Calculated results with some random noise added

hexagonal La2O3 [P-3m1], Y on La's site next to interstitial H / approximate hybrid DFT (HSE06) / E$_{bind}$ (> 0 is attractive) for Fermi level at the host's own trapped hole's level 0.25 eV
monoclinic HfO2 [P21/c], C on O's site next to Nb on Hf's site / approximate hybrid DFT (HSE06) / E$_{bind}$ (> 0 is attractive) for $\mathrm{C_{O}}^{2-}$ + $\mathrm{Nb_{Hf}}^{+}$ → ($\mathrm{C_{O}}$–$\mathrm{Nb_{Hf}}$)$^{-}$ 1.51 eV
diamond cubic silicon [Fd$\bar{3}$m], nearest-neighbor $\mathrm{F_{i}}$–$\mathrm{V_{Si}}$ pair / approximate hybrid DFT (HSE06) / E$_{bind}$ (> 0 is attractive) for $\mathrm{V_{Si}}^{-}$ + $\mathrm{F_{i}}^{+}$ → ($\mathrm{V_{Si}}$–$\mathrm{F_{i}}$)$^{0}$ 2.46 eV
baddeleyite (zirconium dioxide), nearest-neighbor $\mathrm{Si_{Zr}}$–$\mathrm{Sc_{Zr}}$ pair / approximate hybrid DFT (HSE06) (remark: some electrons of Sc_Zr–Si_Zr(-3) may be the host's own; some electrons of Si_Zr(-2) may be the host's own) / E$_{bind}$ (> 0 is attractive) for $\mathrm{Sc_{Zr}}^{-}$ + $\mathrm{Si_{Zr}}^{2-}$ → ($\mathrm{Sc_{Zr}}$–$\mathrm{Si_{Zr}}$)$^{3-}$ -0.45 eV
cubic zinc selenide, nearest-neighbor $\mathrm{V_{Zn}}$–$\mathrm{V_{Se}}$ pair / approximate hybrid DFT (HSE06) / E$_{bind}$ (> 0 is attractive) for $\mathrm{V_{Se}}^{0}$ + $\mathrm{V_{Zn}}^{2-}$ → ($\mathrm{V_{Se}}$–$\mathrm{V_{Zn}}$)$^{2-}$ 0.35 eV
wurtzite AlN [P63mc], Al vacancy / approximate hybrid DFT (HSE06) (remark: v_Al can rearrange into a lower defect) / (2-/3-) triple acceptor level above the valence band 2.69 eV
ZB indium phosphide, nearest-neighbor $\mathrm{Sn_{In}}$–$\mathrm{Be_{In}}$ pair / approximate hybrid DFT (HSE06) / E$_{bind}$ (> 0 is attractive) for E$_{F}$ at the CBM 0.25 eV
beta-Ga2O3 [C2/m], Ca on Ga's site next to Mg on Ga's site / approximate hybrid DFT (HSE06) (remark: the host may rearrange around Ca_Ga–Mg_Ga(+1)) / E$_{bind}$ (> 0 is attractive) for $\mathrm{Ca_{Ga}}^{+}$ + $\mathrm{Mg_{Ga}}^{0}$ → ($\mathrm{Ca_{Ga}}$–$\mathrm{Mg_{Ga}}$)$^{+}$ 0.26 eV
ordered In$_{0.5}$Ga$_{0.5}$As [P$\bar{4}$m2], interstitial Si diffusion, ordered zinc-blende, q = +2 / approximate DFT (r2SCAN) / migration barrier within the (0 0 1) plane 0.58 eV
α-gallium nitride, nearest-neighbor $\mathrm{O_{N}}$–$\mathrm{Be_{Ga}}$ pair / approximate hybrid DFT (HSE06) / E$_{bind}$ (> 0 is attractive) for neutral pair from neutral constituents 4.11 eV